Calculated results with some random noise added

Calculations on diffusion of interstitial Ga in bixbyite Y2O3 (space group Ia-3, cubic) (q = +1) with approximate r2SCAN yield a migration barrier (in all three dimensions) of 0.44 eV.
With approximate r2SCAN, we obtain for F migration by the interstitial mechanism in HfO2 (space group P21/c) (monoclinic, charge +1) (remark: The r2SCAN search in 96 sites also met a path whose top is at only about 1.8 eV; At the highest saddle the closed shell isn't the lowest electronic state; If the spin changes on the way, to 2 unpaired electrons, the barrier in r2SCAN could be as low as 1.86 eV; If the spin changes on the way, to 2 unpaired electrons, the barrier in HSE06 could be as low as 2.31 eV) a migration barrier (within the (1 0 0) plane) of 1.88 eV.
Calculations on Li migration by the interstitial mechanism in SiC (space group F-43m) (3C, charge +1) with approximate r2SCAN yield a migration barrier (in all three dimensions) of 1.69 eV.
Calculations on the Ga–vacancy pair moving on the Ca sublattice in fluorite-type CaF2 (space group Fm-3m, cubic) (q = -1) with approximate r2SCAN yield a migration barrier (in all three dimensions) of 1.83 eV.
With approximate r2SCAN, we obtain for Sn migration by the interstitial mechanism in Al2O3 (space group C2/m) (θ-phase, charge +4) (remark: r2SCAN's barrier changed by +0.51 eV from the smaller supercell to the larger, so it may not be converged in the cell's size; In r2SCAN a form with the displaced host atom further from the guest, or the host further rearranged, lies up to 0.4 eV below the lowest compact form; The r2SCAN search in 100 sites also met a path whose top is at only about 1.6 eV) a migration barrier (along [0 0 1]) of 2.26 eV.
With approximate r2SCAN, we obtain for the N–vacancy pair moving on the S sublattice in bulk 2H-WS2 (space group P6_3/mmc, hexagonal) (q = -1) a migration barrier (within the (0 0 1) plane) of 3.66 eV.
Calculations on diffusion of interstitial Br in rutile SnO2 (space group P4_2/mnm, tetragonal) (q = +1) with approximate r2SCAN yield a migration barrier (along [0 0 1]) of 0.4 eV.